Estimates, from a fitted model

ML-estimated out-of-plane lattice constant [Å]:
CsSiAg (P4/nmm, tetragonal) 10.34
Tb2MgSi2 (P4/mbm, tetragonal) 3.978
SrTb1.2Er0.8Ge2 (P-3m1, trigonal) 9.09
Gd9B8H3O27 (P-62m, hexagonal) 5.98
TbZnPd (P-62m, hexagonal) 3.737
P321 K2Co2Sc2O7 8.39
Bi2CCl2 (P-3m1, trigonal) 11.44
DyLa2BrTe4 (P4/mmm, tetragonal) 10.86
BaYFe0.41Co3.59O7 (P31c, trigonal) 9.07
CsCu0.9Pt0.1C2 (P42/mmc, tetragonal) 8.17
TlTbS2 (R-3m, rhombohedral) 23.71
TmZnAsO (R-3m, rhombohedral) 16.41
NaVO (P63/mmc, hexagonal) 7.88
P4/nmm SmFe0.25Ru0.75AsO0.97F0.03 9.58
Ba2Zn2CuP3 (P63/mmc, hexagonal) 15.60
R-3m NaPrO2 14.25
NdB2ClO4 (P4/mmm, tetragonal) 5.93
HfCr6Ge6 (P6/mmm, hexagonal) 8.11
I-42m Ag3Se4As 11.09
NdBiP2O8 (I41/amd, tetragonal) 11.20
P6222 NbSi1.84O0.16 8.89
BeIn2Se4 (R-3m, rhombohedral) 22.36
KCaAs (P4/nmm, tetragonal) 8.40
Nd2Cd17 (P63/mmc, hexagonal) 8.00